Machine-learning estimates, not calculations

Task: estimate the estimated r²SCAN+rVV10 result for columbite CaNb2O6(100) on top of monoclinic As2Te3(001).
Answer: W_sep 0.37 J/m2